{"formula": "IrSn/a-Al2O3 interface", "xc": "ML-r2SCAN", "remark": "a learned potential made the glass; this method failed a lab check", "effective workfunction Φ_eff [eV]": 4.38}
{"formula": "a-Ta2O5/GaP heterojunction", "xc": "ML-r2SCAN with hybrid band edges", "remark": "a learned potential made the glass; this method failed a lab check", "conduction-band edge of the insulator above that of the semiconductor [eV]": 0.65}
{"formula": "ThSi3As10P2Ru6", "sg": "C2/m", "xc": "ML-r2SCAN", "shear modulus G [GPa]": 110}
{"formula": "Rb3Ba5NZn3O17", "sg": "P1", "xc": "ML-HSE06", "predicted band gap [eV]": 3.64}
{"formula": "In0.1875Ga0.8125As0.625P0.125Sb0.25/In0.125Al0.6875Ga0.1875As0.625Sb0.375 interface (substrate: InP(001))", "xc": "ML-HSE06 with spin–orbit coupling", "remark": "this method failed a lab check", "valence-band edge of the first layer above that of the second layer [eV]": 0.21}
{"formula": "Zr3Sc9Ta2TiN16", "sg": "P-3m1", "xc": "ML-r2SCAN", "free-carrier plasma frequency [eV]": 3.77}
{"formula": "HfO2(011) (Pbca)/cubic La2O3(110)", "xc": "ML-r2SCAN+rVV10", "remark": "this method failed a lab check", "work of separation [J m⁻²]": 2.54}
{"formula": "Fm-3m ThGe(100) on R-3 CaSnO3(0001)", "xc": "ML-r2SCAN+rVV10 with HSE06 band edges", "remark": "this method failed a lab check", "Schottky barrier Φn [eV]": 0.15}
{"formula": "CuPt5Si(112) surface", "sg": "P4/mmm", "xc": "an ML model of the study of adsorption in HSE06 (starting from r2SCAN's structures)", "HSE06-calculated chlorine adsorption energy ΔE_Cl [eV]": -0.94}
{"formula": "Nb4ZnC3", "sg": "P63/mmc", "xc": "ML-r2SCAN", "B0 [GPa]": 222}
{"formula": "hexagonal CdSe(10-10)/tetragonal Ni3P(110)", "xc": "ML-r2SCAN+rVV10", "remark": "this method failed a lab check", "work of separation [J m⁻²]": 1.06}
{"formula": "Mg2TeS", "sg": "Pnma", "case": "interstitial Te, in the growth that favours it most", "xc": "ML-r2SCAN+rVV10 with HSE06 band edges", "remark": "further charges may be stable", "E_form (EF at midgap) [eV]": 1.70}